Formula; Space group; Case; Functional; Remark; Result
junction between CaHfxTi1−xO3 (x = 0.25) and AgNbO3, coherently strained to (001)-oriented Sr0.5Pb0.5Zr0.5Hf0.5O3; -; -; an ML model of a dielectric-dependent hybrid + spin-orbit coupling; this method failed a lab check; electron barrier from the first layer into the second -0.80 eV
SrZrO3/KTaO3 on SrHf0.5Ge0.5O3(001); -; -; an ML model of a dielectric-dependent hybrid + spin-orbit coupling; this method failed a lab check; hole barrier from the first layer into the second -0.25 eV
YSb on Ga2AsSb(001); -; -; ML-r2SCAN; -; interface energy 0.48 J/m²
ZnCu4Al3; R3; (10-11) surface; an ML model of the study of adsorption in HSE06+D4 (starting from r²SCAN's structures); -; adsorption energy of H by HSE06+D4 -0.23 eV
a-Nb19Ti7.5Ta2.4Ba1.2O69.8; -; -; ML-r²SCAN+rVV10; a learned potential made the glass; Young's modulus 78 GPa
Zn3(BO3)(PO4); Pna21; -; ML-r2SCAN; without LO-TO splitting; highest zone-center phonon frequency 1348 cm⁻¹
Cr2ZrSbO8; Cmmm; -; ML-r²SCAN+U; -; plasma frequency 1.17 eV
Er7Co2Cu7Ge8; P3m1; -; ML-r2SCAN; -; shear modulus 64 GPa
V3Si on Ga2AsSb(001); -; -; ML-r²SCAN with HSE06 band edges; this method failed a lab check; electron barrier 0.18 eV
LaSnIrO4; Pmn21; -; ML-r2SCAN; -; mean linear thermal expansion at 300 K 6.5 ppm/K
Mo6AlSi; Pm-3; -; ML-r2SCAN; -; resistivity at 300 K 17.9 μΩ cm
Li2HoCr2Ni2Mo2O13; C2/c; -; ML-r²SCAN+U; -; bulk modulus 161 GPa
GaSe(0001) (P63/mmc)/GaSb(111)A heterojunction; -; -; ML-r²SCAN+rVV10 with HSE06 band edges; -; valence offset (film less substrate) -1.40 eV
oxygen in hexagonal close-packed cobalt at 850 K; -; -; ML-r2SCAN; -; free energy of segregation to grain boundaries -0.85 eV
monolayer SnS in contact with NbS2; -; -; ML-r²SCAN+rVV10 with HSE06 band edges; this method failed a lab check; electron barrier 1.88 eV
Pb(111)/SrN6(001) interface; -; -; ML-r²SCAN+rVV10; this method failed a lab check; work of separation 0.30 J/m²
Y2EuWO6; P21/c; -; ML-r2SCAN; -; bulk modulus 158 GPa
SnS2O3; Pbca; -; ML-r²SCAN+rVV10; -; estimated band gap 2.96 eV
BaCo2Si2; I4/mmm; -; ML-r2SCAN; -; mean linear thermal expansion at 300 K 10.4 ppm/K
Ia-3 Tm2O3(110) on P42/mnm TiO2(110); -; -; ML-r²SCAN+rVV10 with HSE06 band edges; 4f levels left out; valence offset (film less substrate) -0.11 eV
HfZrCr4; F222; -; ML-r2SCAN; -; formation energy 0.10 eV per atom
MgTi2O5; Cmcm; -; ML-r²SCAN+U; -; formation energy -3.27 eV per atom
Pd in Ti at 550 K; -; -; ML-r2SCAN; -; free energy of segregation to grain boundaries -0.33 eV
YNiAsPdF; Pmmn; -; ML-r2SCAN; without LO-TO splitting; highest zone-center phonon frequency 340 cm⁻¹
Li2MnS3; C2/m; -; ML-r2SCAN; -; hole mass 1.08 m_e
Be6PN3; Ia-3; -; ML-TASK; -; estimated band gap 2.62 eV
LiTbSe2(0001); R-3m; -; ML-RPBE; -; adsorption energy of H by RPBE 1.79 eV
junction between β-(InxGa1−x)2O3 (x = 0.125) and β-(AlxGa1−x)2O3 (x = 0.375), coherently strained to (001)-oriented β-AlIn0.25Ga0.75O3; -; -; an ML model of a dielectric-dependent hybrid + spin-orbit coupling; this method failed a lab check; electron barrier from the first layer into the second 0.84 eV
Zn4OTe3; P-43m; O–Te exchange defect, charge: 0; ML-r2SCAN; -; energy to exchange two nearby atoms 0.90 eV
junction between KNbO3 and Sr0.5Pb0.5Hf0.75Ge0.25O3, coherently strained to (001)-oriented PrScO3; -; -; an ML model of a dielectric-dependent hybrid + spin-orbit coupling; this method failed a lab check; hole barrier from the first layer into the second -0.69 eV
K3ScSb2(100); Ibam; -; ML-r2SCAN; -; ionization potential 2.57 eV
Fr2NaGdI6; Fm-3m; -; ML-HSE06; -; estimated band gap 3.96 eV